{"formula": "HfNiPtSn", "sg": "F-43m", "xc": "ML-r²SCAN", "average volume per atom [Å^3/atom]": 16.7}
{"formula": "Ga4O3", "sg": "C2/m", "xc": "ML-HSE06", "average volume per atom [Å^3/atom]": 14.0}
{"formula": "Mg5In4Sn", "sg": "P4/mmm", "xc": "ML-r²SCAN", "average volume per atom [Å^3/atom]": 23.0}
{"formula": "Li2ZnP4O12", "sg": "P4/nbm", "xc": "ML-PBE0", "average volume per atom [Å^3/atom]": 11.2}